Read every value below as a machine-learned estimate of what the stated method would give, not as a calculation or measurement. Some random noise has been added.

Modelling one S atom in an interstitial position at the boundary between Ge(110) and a film of NiSi2 (fluorite type) (remark: an idealized interface) with ML-estimated r2SCAN, one finds that the segregation energy per dopant atom is about -0.47 eV.
ML-estimated r2SCAN | Mg on the Si sublattice at the buried interface of YSb-covered Si(001) (remark: an idealized interface) | best-site segregation energy | -2.1 eV
Next is the Co_i defect at the Si(111) face beneath a layer of Zn (remark: an idealized interface), where ML-estimated r2SCAN puts the segregation energy at -2.0 eV.
Entry for interstitial Sc where Sc2Pt meets Si(110) (remark: an idealized interface): ML-estimated r2SCAN interfacial segregation energy (energy at the preferred interface site, taking the semiconductor interior as zero) = -1.1 eV.
Within ML-estimated r2SCAN, the interfacial segregation energy (energy at the preferred interface site, taking the semiconductor interior as zero) for substitutional Sb at the junction of FeCo2Si and Si(110) (remark: an idealized interface) comes to about -0.8 eV.
The ML-estimated r2SCAN interfacial segregation energy (energy at the preferred interface site, taking the semiconductor interior as zero) for Sb at a site normally held by Si located at the Si(001)/Au3Cu boundary (remark: an idealized interface) is -1.07 eV.
For a system consisting of an interstitial Ru atom at the interface between amorphous Ho2Si2O7 and Si(001) (remark: an idealized interface; a learned potential made the glass), the ML-estimated r2SCAN segregation energy is 0.1 eV.
For the best-site segregation energy for the PdSn3/Si(001) interface with an interstitial Pd atom (remark: an idealized interface), the ML-estimated r2SCAN value is -2.3 eV.
The ML-estimated r2SCAN segregation energy (dopant energy at the best interface site minus that inside the semiconductor) for C substituting for Ge at the junction of Y5Si3 and Ge(001) (remark: an idealized interface) is -1.22 eV.
Within the ML-estimated r2SCAN approximation, the minimum segregation energy (interface minus semiconductor interior, at the most favourable site) for one Se atom in place of a host Si atom at the SiGe(110) face beneath a layer of Zr5Ge3 (remark: an idealized interface) takes the value -3.4 eV.
Entry for Bi at a site normally held by Si in the interfacial region of amorphous SiO1.22N0.52/SiGe(001) (remark: an idealized interface; a learned potential made the glass): ML-estimated r2SCAN dopant segregation energy = -1.0 eV.
Density functional theory with ML-estimated r2SCAN puts the interfacial segregation energy (energy at the preferred interface site, taking the semiconductor interior as zero) for interstitial S at the Ta/Si(001) interface (remark: an idealized interface) at -2.5 eV.
Based on ML-estimated r2SCAN, the minimum segregation energy (interface minus semiconductor interior, at the most favourable site) for N at an interstitial site at the junction of LaNi3 (relaxed from COD 1539220) and Si(111) (remark: an idealized interface) is estimated at -2.0 eV.
The segregation energy that ML-estimated r2SCAN assigns to an extra Mn atom between lattice sites at the boundary between Si(110) and a film of NbPt2 (relaxed from COD 1523673) (remark: an idealized interface) is about -1.41 eV.
